A neutral mercury vacancy defect (Vac_Hg) in Pd3Hg7 (space group Im-3m, No. 229) (Hg-rich) was studied in ML-r²SCAN, where its formation enthalpy equals 0.71 eV.
A neutral silicon vacancy defect (Vac_Si) in cobalt disilicide (space group I4/mcm, No. 140) (Si-rich) was studied in ML-r²SCAN, where its formation enthalpy equals 1.56 eV.
Within ML-r2SCAN+rVV10, a neutral S vacancy in TlPd2S3 (space group I-4) (S-rich) is found to have a formation enthalpy of 1.66 eV.
Within ML-r²SCAN, a neutral gallium vacancy defect (Vac_Ga) in Hf2Pd2GaSb (space group I-42d, No. 122) (Ga-rich) is found to have a formation enthalpy of 3.86 eV.
Within ML-r²SCAN, a neutral oxygen vacancy defect (Vac_O) in Pb3Ge5O15 (space group P4/mbm, No. 127) (O-rich) is found to have a formation enthalpy of 0.96 eV.
A neutral oxygen vacancy defect (Va_O) in Ni4V2O9 (space group Pbcn, No. 60) (O-rich) was studied in ML-r2SCAN+U+rVV10, where its formation enthalpy equals 3.69 eV.
A neutral sulfur vacancy defect (Vac_S) in Ca3Te2S4 (space group Cmcm, No. 63) (S-rich) was studied in ML-HSE06+D3, where its formation enthalpy equals 0.99 eV.
A neutral hafnium vacancy defect (Vac_Hf) in Hf4ScGa11 (space group P4mm, No. 99) (Hf-rich) was studied in ML-r²SCAN, where its formation enthalpy equals 1.81 eV.
A neutral barium vacancy defect (Vac_Ba) in BaNb4O6 (space group P4/mmm, No. 123) (Ba-rich) was studied in ML-r²SCAN, where its formation enthalpy equals 3.99 eV.
Within ML-r2SCAN+U, a neutral oxygen vacancy defect (Vac_O) in ZnNi3O7 (space group R-3, No. 148) (O-rich) is found to have a formation enthalpy of 1.42 eV.
A neutral Zr vacancy in Pd2ZrIn (space group Fm-3m) (Zr-rich) was studied in ML-r²SCAN, where its formation enthalpy equals 2.07 eV.
Within ML-r2SCAN+rVV10, a neutral Se vacancy in Nb3Se2S4 (space group P3m1) (Se-rich) is found to have a formation enthalpy of 2.26 eV.
A neutral gold vacancy defect (Vac_Au) in TiRh3Au2 (space group Cmmm, No. 65) (Au-rich) was studied in ML-r²SCAN, where its formation enthalpy equals 1.33 eV.
Within ML-r²SCAN, a neutral copper vacancy defect (Vac_Cu) in CuTi2S4 (space group Fd-3m, No. 227) (Cu-rich) is found to have a formation enthalpy of 0.78 eV.
A neutral O vacancy in K2MgMo2O8·2H2O (space group P-1) (O-rich) was studied in ML-r²SCAN, where its formation enthalpy equals 4.00 eV.
A neutral iridium vacancy defect (Vac_Ir) in Cu3HgIrRu3O12 (space group Cmmm, No. 65) (Ir-rich) was studied in ML-r²SCAN, where its formation enthalpy equals 2.52 eV.